According to ML-DFT-r2SCAN, ZrPd4In3 (R-3c) has an interband ε_2 at 0.75 eV of 37.
At the ML-DFT-r2SCAN level, Y2Zn3Ga (R-3m) shows an interband ε_2 at 0.75 eV of 45.
At the ML-DFT-r2SCAN level, ZrV2C2 (R-3m) shows an interband ε_2 at 0.75 eV of 44.
According to ML-DFT-r2SCAN, Ca2Cu3NiAsP3 (P-4m2) has an interband ε_2 at 0.75 eV of 39.
According to ML-DFT-r2SCAN, NbW2Ir3 (Pmmm) has an interband ε_2 at 0.75 eV of 21.
At the ML-DFT-r2SCAN level, HfPd2Au4 (C2/m) shows an interband ε_2 at 0.75 eV of 37.
According to ML-DFT-r2SCAN, Ni2Pt3Si (Fd-3m) has an interband ε_2 at 0.75 eV of 67.
At the ML-DFT-r2SCAN level, SrMn4Ga8 (Imma) shows an interband ε_2 at 0.75 eV of 51.
At the ML-DFT-r2SCAN level, PdPt4Ag (P4/mmm) shows an interband ε_2 at 0.75 eV of 77.
At the ML-DFT-r2SCAN level, Ca4BeRh2 (R-3m) shows an interband ε_2 at 0.75 eV of 34.
At the ML-DFT-r2SCAN level, La4PbIn3 (Pmm2) shows an interband ε_2 at 0.75 eV of 27.
At the ML-r2SCAN+rVV10 level, Tc3PtBi8 (R-3) shows an interband ε_2 at 0.75 eV of 42.